Approximate values: calculated results with some random noise added.

Using approximate HSE06, we find that the transition level below conduction band (+2/0) for F on O's site next to interstitial H in β-Ga2O3 (C2/m) is 0.41 eV.
At the approximate HSE06 level, the transition level below conduction band (+3/+2) for an interstitial copper atom adjacent to zirconium incorporated on the hafnium sublattice in monoclinic HfO2 is about 4.65 eV.
The approximate HSE06 number for the transition level below conduction band (0/-2) of an interstitial hydrogen atom adjacent to magnesium incorporated on the aluminum sublattice in 2H-AlN is 1.76 eV.
Modelling yttrium incorporated on the zirconium sublattice adjacent to nitrogen incorporated on the oxygen sublattice in zircon-type ZrSiO4 with approximate HSE06, one finds that the transition level below conduction band (-1/-2) is 3.86 eV.
Q: What is the approximate HSE06 transition level below conduction band (0/-2) for strontium incorporated on the zirconium sublattice adjacent to calcium incorporated on the zirconium sublattice in monoclinic ZrO2 (P2_1/c) (remark: the host may rearrange around Ca_Zr–Sr_Zr(0); the host may rearrange around Ca_Zr–Sr_Zr(-2))? A: about 3.51 eV.
Based on approximate HSE06, the transition level below conduction band (0/-1) for a vacancy of Ge next to interstitial H in zinc-blende SiGe (F-43m, an ordered alloy) (remark: v_Ge–H_i(0) can rearrange into a lower defect; v_Ge–H_i(-1) can rearrange into a lower defect) is estimated at 1.1 eV.
The predicted transition level below conduction band (+2/+1) for Mg on Sc's site next to N on O's site in cubic Sc2O3 (Ia-3), using approximate HSE06, is about 3.30 eV.
Evaluating the transition level below conduction band (+2/+1) for a nitrogen vacancy adjacent to silicon incorporated on the boron sublattice in h-BN (P6_3/mmc) with approximate HSE06 gives 4.55 eV.
Here the transition level below conduction band (-1/-2) for a cadmium vacancy adjacent to silver incorporated on the cadmium sublattice in zincblende CdTe (F-43m) (remark: Ag_Cd–v_Cd can rearrange into a lower defect) is given by approximate HSE06 as 0.8 eV.
Approximate HSE06 puts the transition level below conduction band (-1/-2) for an arsenic vacancy adjacent to magnesium incorporated on the gallium sublattice in zincblende GaAs (F-43m) at about 0.50 eV.
For a system consisting of germanium incorporated on the gallium sublattice adjacent to fluorine incorporated on the nitrogen sublattice in wurtzite GaN, the approximate HSE06 transition level below conduction band (+3/+1) is about 2.09 eV.
Note on Ag on Zn's site in zinc-blende ZnS (F-43m): transition level below conduction band (+1/0) with approximate HSE06 is 3.75 eV.
Approximate HSE06 transition level below conduction band (-2/-4) for Ga on Hf's site next to Ta on Hf's site in HfZrO4 (Pc, an ordered alloy) (remark: some electrons of Ga_Hf–Ta_Hf(-4) may be the host's own; the host may rearrange around Ga_Hf–Ta_Hf(-4)): -0.10 eV.
We consider an oxygen vacancy adjacent to carbon incorporated on the oxygen sublattice in alpha-Al2O3 (R-3c) (remark: C_O–v_O(+6) can rearrange into a lower defect; the host may rearrange around C_O–v_O(+6); C_O–v_O(+6) may not be converged; C_O–v_O(+5) can rearrange into a lower defect; C_O–v_O(+5) may not be converged), for which the approximate HSE06 transition level below conduction band (+6/+5) is 7.36 eV.
With approximate HSE06, the transition level below conduction band (+4/+3) for C on O's site next to Ta on Hf's site in monoclinic HfO2 (P21/c) is 2.90 eV.
The short answer is that the approximate HSE06 transition level below conduction band (+5/+3) for nitrogen incorporated on the oxygen sublattice adjacent to carbon incorporated on the oxygen sublattice in m-ZrO2 (remark: a level of C_O–N_O may be missing) is about 2.67 eV.
The approximate HSE06 value of the transition level below conduction band (0/-1) for Al on Si's site in ZrSiO4 (I41/amd) is 6.15 eV.
Using approximate HSE06, we find that the transition level below conduction band (+1/0) for C on O's site next to a vacancy of O in alpha-quartz SiO2 (P3221) (remark: C_O–v_O(+1) has rearranged away from the named sites; C_O–v_O(0) has rearranged away from the named sites) is about 4.1 eV.
